None of the values below was calculated or measured; each is a machine-learned estimate of what the named method would yield. Some random noise has been added.

If ML-r2SCAN is used for an interface holding N at 5.7 atoms per nm² between Nb(110) and HfO2(-111) (baddeleyite structure) (remark: not checked against measurements), the resulting separation energy per unit area (after relaxation, impurity kept on the side that minimizes the energy) is 1.2 J/m2.
Within the ML-r2SCAN approximation, the film-substrate work of separation (including relaxation, with the impurity remaining on the surface where it is more stable) for the TiN(001)-on-TiSi-ended Ti5Si3(0001) (Mn5Si3 structure) interface carrying a sheet density of 9.1e14 B atoms per cm² (remark: not checked against measurements) takes the value 1.8 J/m2.
The work of separation (relaxed separated slabs minus the joined interface, per unit area, with the impurity on its preferred side) that ML-r2SCAN+rVV10 assigns to Ni(111) on Ti-ended 312 MAX-type Ti3AlC2(0001) with a sheet density of 1.5e14 O atoms per cm² trapped beneath the film (remark: this method has passed no lab check, and failed one on pairs that react) is 4.4 J/m2.
For a layer of Fe(110) on a substrate of MnP-type NiGe(011) with 4.7e14 C atoms per square centimetre sandwiched between them (remark: this method has passed no lab check, and failed one on pairs that react), we find the ML-r2SCAN+rVV10 interfacial work of separation to be 2.55 J/m².
Here the relaxed separation work (lower of the values for leaving the impurity on the film or on the substrate) for a layer of Ag(111) on a substrate of orthorhombic perovskite-type LaGaO3(010) with an amount of F equivalent to 1/3 ML sandwiched between them (remark: this method failed a lab check: a work of adhesion's change between two substrates) is given by ML-r2SCAN+rVV10 as 1.9 J/m2.
Next is the Al(001)/TiO2(110) (rutile structure) interface with 0.92 ML of H (remark: not checked against measurements), where ML-r2SCAN puts the relaxed separation work (lower of the values for leaving the impurity on the film or on the substrate) at 1.3 J/m2.
Question: For Ru(0001) on PbO(001) (litharge structure) with N at 0.40 monolayer coverage trapped beneath the film (remark: this method failed a lab check: a work of adhesion's change between two substrates), what is the work of separation in ML-r2SCAN+rVV10? Answer: 0.66 J/m².
The impurity-modified work of separation that ML-r2SCAN assigns to the Rh(001)/Ti2N(111) (anti-rutile structure) junction incorporating an amount of F equivalent to 1 ML (remark: not checked against measurements) is about 0.30 J/m2.
ML-r2SCAN relaxed work of separation (cost per unit area of detaching the film, with the impurity on the more favourable face) for the interface between Co(0001) and Ta-ended tungsten carbide-type TaN(10-11) containing 2.5 atoms of C per square nanometre (remark: not checked against measurements): 4.47 J/m2.
For the relaxed work of separation (cost per unit area of detaching the film, with the impurity on the more favourable face) of the Pb(001)/ζ-Fe2N-type Mo2C(111) interface with 4.8e14 Cr atoms per square centimetre (remark: this method has passed no lab check, and failed one on pairs that react), ML-r2SCAN+rVV10 yields 2.5 J/m2.
For Ir(001) on ZrO2(-111) (baddeleyite structure) with 4.5e14 atoms/cm² of Ti between them (remark: this method failed a lab check: a work of adhesion's change between two substrates), we find the ML-r2SCAN+rVV10 work of separation (relaxed, with the impurity staying on whichever surface gives the lower energy) to be 2.2 J/m².
Result for Bi(0001) bonded to fluorite-type CoSi2(111) with H at 13.1 atoms per nm² in between (remark: this method has passed no lab check, and failed one on pairs that react), ML-r2SCAN+rVV10 level, relaxed separation work (lower of the values for leaving the impurity on the film or on the substrate): 0.3 J/m2.
The predicted relaxed work of separation (impurity left on the energetically preferred surface) for the Pt(111)-on-LiNbO3(11-20) (lithium niobate structure) interface carrying 1.2e15 F atoms per square centimetre (remark: not checked against measurements), using ML-r2SCAN, is 1.1 J/m2.
For Ag(001) on WSi2(001) (molybdenum disilicide structure) with 1.1e15 atoms/cm² of B between them (remark: not checked against measurements), the ML-r2SCAN relaxed separation work is 1.04 J/m2.
ML-r2SCAN+rVV10 predicts the separation energy per unit area (after relaxation, impurity kept on the side that minimizes the energy) for Cr(110) deposited over 12.2 atoms/nm² of Cl on La2O3(0001) (A-type sesquioxide structure) (remark: this method failed a lab check: a work of adhesion's change between two substrates) to be 0.8 J/m2.
ML-r2SCAN work of separation (relaxed separated slabs minus the joined interface, per unit area, with the impurity on its preferred side) for a film of Ni(001) on Mg-ended cubic perovskite-type KMgF3(001) with 6.4e14 Ti atoms per square centimetre at the interface (remark: not checked against measurements): 0.9 J/m2.
If you need the work of separation for Ni(111) on ZrO2(001) (baddeleyite structure) with O at 7.5 atoms per nm² trapped beneath the film (remark: not checked against measurements), ML-r2SCAN gives about 0.9 J/m2.
